## Ru2Cu6P5 [I4/mmm]
ML-DFT (r2SCAN) results
electron-phonon resistivity at 300 K: 38.1 μΩ·cm

## PdSe2(001) with an A15 W(110) overlayer
ML-r2SCAN+rVV10 results
remark: this method failed a lab check
interface separation energy: 3.18 J/m²

## Sr2Si(001) with a ZnSiAs2(100) overlayer
ML-r2SCAN+rVV10 results
remark: this method failed a lab check
interface separation energy: 1.37 J/m²

## Cu2Fe6NiPdPt2 [R-3m]
ML-DFT (r2SCAN) results
elastic shear modulus: 64 GPa

## CaSnTe2(31-1) slab [C2/m]
ML-r2SCAN+rVV10 results
ionisation energy: 4.37 eV

## Si0.625Ge0.3125Sn0.0625/Si0.25Ge0.75 on Ge0.9Sn0.1(001)
ML-HSE06 + SOC results
remark: this method failed a lab check
valence band step from Si0.25Ge0.75 to Si0.625Ge0.3125Sn0.0625: -0.17 eV

## Ba3La2O29SnTe9 [P1]
ML-r2SCAN and HSE06 results
electronic contribution to the dielectric constant: 3.89

## Cd3S4SeZn2(100) slab [I-4m2]
ML-DFT (r2SCAN) results
specific surface energy: 0.46 J/m²

## Cd4S3Se [R3m], Si substituting for Cd (SiCd)
ML-r2SCAN+rVV10 with HSE06 band edges results
remark: further charges may be stable
trap level Et − Ev (0/+1): 1.57 eV

## ReY/a-Al2O3 interface
ML-DFT (r2SCAN) results
remark: a learned potential made the glass; this method failed a lab check
effective work function: 3.34 eV

## AuIrS4 [P2/m]
ML-hybrid DFT (HSE06) results
estimated electronic band gap: 1.06 eV

## amorphous C80H20 at 2.063 g/cm³
ML-r2SCAN+rVV10 results
remark: a learned potential made the glass
energy of formation: 0.38 eV per atom

## hexagonal Si3N4(10-10) with a PbClF(001) overlayer
ML-r2SCAN+rVV10 results
remark: this method failed a lab check
interface separation energy: 0.92 J/m²

## InMo6Sb(211) slab [Pm-3]
ML-DFT (PBEsol) results
vacuum work function: 4.29 eV

## Be2Te3Zn [P6_3mc], Zn-on-Be antisite defect (ZnBe)
ML-hybrid DFT (HSE06) results
remark: further charges may be stable
acceptor ionization energy (-1/0): 2.37 eV

## Ba7Li12La3Mg14As21 [R3], (0001) surface, from the bulk band edges
ML-hybrid DFT (HSE06) results
ionisation energy: 3.45 eV

## Ho6P5(131) slab [C2/m]
ML-DFT (r2SCAN) results
specific surface energy: 0.85 J/m²

## Mn2Pd5Si(230) slab [Pbam]
ML-DFT (r2SCAN) results
specific surface energy: 1.60 J/m²

## CuMg12Zn2MoTe16 [I-42m]
ML-r2SCAN+rVV10 results
formation energy from the elements: -0.74 eV per atom

## amorphous Ta21.9Bi9.4O68.8
ML-DFT (r2SCAN) results
remark: a learned potential made the glass
εs: 22.9

## amorphous Si–B–O–N (21.4 at.% Si, 20.6 at.% B, 26.7 at.% O and 31.3 at.% N)
ML-r2SCAN with HSE06's shift results
remark: a learned potential made the glass; this method failed a lab check
estimated Tauc band gap: 4.86 eV

## amorphous Al72Si28 oxynitride with 34% N
ML-DFT (r2SCAN) results
remark: a learned potential made the glass
ΔEf: -2.36 eV per atom

## GaS15Se3TaW8 [P-3m1], O substituting for S (OS), growth conditions most conducive to defect formation
ML-r2SCAN with HSE06 band edges results
remark: further charges may be stable
formation energy ΔEf with the Fermi level at the center of the bandgap: 0.70 eV

## Cd3Te4Zn [P-43m], Zn hopping between interstitial positions, ion charge: 2, path: the easiest
ML-HSE06 on a learned potential's paths results
diffusion barrier: 0.76 eV